Machine-learning estimates, not calculations

According to estimated HSE06 hybrid DFT, a complex of a F interstitial and Sb replacing C in 4H-carborundum (remark: shallow levels aren't counted) has a (+2/+1) charge transition level above the VBM of 0.52 eV.
At the estimated HSE06 hybrid DFT level, interstitial Cu next to interstitial H in monoclinic HfO2 [P21/c] shows a complex binding energy for Cu_{i}^{•} + H_{i}′ ⇌ (Cu_{i}-H_{i})^{×} (energy cost of separating the pair) of 0.84 eV.